Machine-learning estimates, not calculations

ML-estimated HSE06 run on α-quartz SiO2 (P3221), interstitial Be next to interstitial H finished: Eb (positive if bound) for (Beᵢ-Hᵢ)¹⁺ from Beᵢ⁰ + Hᵢ¹⁺ = 3.79 eV
ML-HSE06 run on 2H-MoS₂ (P6₃/mmc), nearest-neighbor Ge_{Mo}–Va_{Mo} pair finished: Eb (positive if bound) for (Ge_{Mo}-Va_{Mo})¹⁻ from Ge_{Mo}⁰ + Va_{Mo}¹⁻ = 0.86 eV
estimated HSE06 run on ordered Hf₀.₅Zr₀.₅O₂ (Pc), nearest-neighbor Feᵢ–Hᵢ pair, an ordered alloy finished: Eb (positive if bound) for (Feᵢ-Hᵢ)⁴⁺ from Feᵢ³⁺ + Hᵢ¹⁺ = -0.39 eV
estimated HSE06 run on diamond-cubic Ge, nearest-neighbor Te_{Ge}–Va_{Ge} pair finished: Eb (positive if bound) for neutral pair from neutral constituents = 3.06 eV
ML-estimated HSE06 run on diamond cubic Si, nearest-neighbor Au_{Si}–F_{Si} pair finished: Eb (positive if bound) for (Au_{Si}-F_{Si})⁰ from Au_{Si}¹⁻ + F_{Si}¹⁺ = 2.33 eV
ML-estimated HSE06 run on monoclinic HfO₂, nearest-neighbor P_{Hf}–W_{Hf} pair finished: Eb (positive if bound) for (P_{Hf}-W_{Hf})²⁻ from P_{Hf}¹⁻ + W_{Hf}¹⁻ = 0.18 eV
surrogate HSE06 run on cubic Y2O3 (Ia-3), Fe on Y's site next to interstitial H finished: Eb (positive if bound) for (Fe_{Y}-Hᵢ)³⁺ from Fe_{Y}²⁺ + Hᵢ¹⁺ = -0.27 eV
estimated HSE06 run on 4H-SiC, nearest-neighbor Al_{C}–As_{Si} pair finished: Eb (positive if bound) for (Al_{C}-As_{Si})⁰ from Al_{C}¹⁻ + As_{Si}¹⁺ = 1.18 eV